Machine-learning estimates, not calculations

Calculations on a nearest-neighbor Cl_i–Bi_Si pair in c-Si with surrogate HSE06 yield an association energy (EF at the VBM, energy cost of separating the pair) of -0.37 eV.